This document contains no calculations or measurements, only machine-learned estimates of what each named method would give. Some random noise has been added.

If you need the relaxed film-substrate work of separation for In (101) bonded to β-gallia-type Al₂O₃ (100) with 1.3e15 atoms/cm² of C in between (remark: not checked against measurements), estimated r²SCAN gives 0.2 J m⁻².
For the interfacial work of separation (both surfaces relaxed, impurity retained by the one that binds it more strongly) for a layer of Au (111) on a substrate of Ti-ended Ti₂SC (0001) with S impurities at 6.5e14 cm⁻² sandwiched between them (remark: this method has passed no lab check, and failed one on pairs that react), the estimated r2SCAN+rVV10 value is 0.8 J m⁻².
At the estimated r²SCAN level, the interface segregation energy (referenced to the dopant inside the semiconductor, negative if the best interface site attracts it) for the Mn interstitial at the plane of contact between K (bcc) and Si (001) (remark: an idealized interface) is about -1.2 eV.
Estimated film-substrate work of separation (including relaxation, with the impurity remaining on the surface where it is more stable) for a film of Cr (110) on Ta-ended tungsten carbide-type TaN (101̄2) with 5.8e14 atoms/cm² of H at the interface (remark: not checked against measurements) (estimated r²SCAN): 3.36 J m⁻².
The estimated r²SCAN result for the interface segregation energy (lowest-energy interface site minus semiconductor bulk site) of the Mn_i defect at the junction of YPb₂ (relaxed from COD 1523371) and Si (111) (remark: an idealized interface) is about -0.76 eV.
As for the TiPt₃/Si (001) heterointerface hosting an extra Fe atom between lattice sites (remark: an idealized interface), the solute segregation energy (energy with the dopant at its preferred interface site less that with it in the semiconductor) with estimated r²SCAN comes out at -1.0 eV.
Estimated r2SCAN+rVV10 puts the impurity-modified work of separation for the Bi (0001)/ZrSiO₄ (101) interface after the addition of a sheet density of 6.8e14 B atoms per cm² (remark: this method failed a lab check: a work of adhesion's change between two substrates) at about 0.99 J m⁻².
Result for the Ir (111)/ZnGa₂O₄ (001) interface after the addition of N at a coverage of 0.43 ML (remark: this method failed a lab check: a work of adhesion's change between two substrates), estimated r2SCAN+rVV10 level, relaxed separation energy per unit area: 0.7 J m⁻².
